Approximate values from a learned model:

AgInF4 (space group I-4) by ML-HSE → estimated minimum direct band gap 3.2 eV
TmAsO4 (space group No. 14), S_O defect by ML-r2SCAN with HSE06 band edges (remark: further charges may be stable; 4f levels left out) → donor level (+1/0) below Ec 4.0 eV
VB(010) [Cmcm]/Pa(110) [I4/mmm] by ML-r2SCAN+rVV10 → shortest nearest-neighbor distance across the interface 2.6 angstrom
AgTi4(BiO4)6 (space group No. 2) by ML-r2SCAN shifted to the HSE06 gap → static index of refraction (electronic only) 2.4
BaIr2GeB (space group No. 107) by ML-r²SCAN → spectral reflectance R(λ) at 450 nm 37 %
Fr2K4Be3F12 (space group No. 12) by ML-r²SCAN → maximum phonon gap 170 cm^-1
Zn3CoIrRh (space group No. 6) by ML-r²SCAN → unscreened plasma energy of the conduction electrons 4.1 eV
Na2GeTe3O12 (space group No. 166) by ML-r²SCAN → SOC-corrected cohesive energy 3.9 eV/atom